Crystal	Space group	Case	Method	Energy to exchange two nearby atoms [eV]
Au2Sr11Si10	C2/m	Au–Sr exchange defect, charge: 0	ML-r2SCAN	2.18
C17H18OS2	Iba2	C and H on each other's sites, charge: 0	ML-r2SCAN	0.81
InAgSeS	Cc	Ag–In exchange defect, charge: 0	ML-r2SCAN+rVV10	1.13
Ni4Cu2Sc2La	P-1	Cu–La exchange defect, charge: 0	ML-r2SCAN	2.11
AuCaGe	Pnma	Au–Ge exchange defect, charge: 0	ML-r2SCAN	0.58
AlGaP2	Pna21	P–Al exchange defect, charge: 0	ML-r2SCAN	3.04
GeSi2As3	Cm	As and Si on each other's sites, charge: 0	ML-r2SCAN+rVV10	0.56
Fe4C3B2	P4/mmm	C–Fe exchange defect, charge: 0	ML-r2SCAN	4.39
ZnBaOSe	P3m1	Ba–Zn exchange defect, charge: 0	ML-r2SCAN	3.07
Sn4Mg2Sm3	P63/mmc	Mg–Sm exchange defect, charge: 0	ML-r2SCAN	1.35
GaNiCe2	Imm2	Ni–Ga exchange defect, charge: 0	ML-r2SCAN	0.49
SnZrMgO4	Pnma	Mg–Zr exchange defect, charge: 0	ML-r2SCAN	0.74
CuTbP2	Pnma	Cu–P exchange defect, charge: 0	ML-r2SCAN	2.37
Sb3Ga7	Im-3m	Ga–Sb exchange defect, charge: 0	ML-r2SCAN	0.46
Cs3C14	R-3	C–Cs exchange defect, charge: 0	ML-r2SCAN	6.45
AgTe3	Im-3m	Ag–Te exchange defect, charge: 0	ML-r2SCAN	0.77
BiInSe3	R-3m	In and Se on each other's sites, charge: 0	ML-r2SCAN+rVV10	3.13
Sc3Ge	I-4	Ge–Sc exchange defect, charge: 0	ML-r2SCAN	2.95
AlFeMnSi	Cm	Fe–Mn exchange defect, charge: 0	ML-r2SCAN	-0.10
RhTh3Si3	Pnma	Rh–Si exchange defect, charge: 0	ML-r2SCAN	1.09
Pd3S8	R-3	Pd–S exchange defect, charge: 0	ML-r2SCAN	1.74
Y3SiC	Pm-3m	Si–Y exchange defect, charge: 0	ML-r2SCAN	6.10
In3YN4	Cm	In–Y exchange defect, charge: 0	ML-r2SCAN	-0.58
Si3C	P-4m2	C–Si exchange defect, charge: 0	ML-r2SCAN	-0.73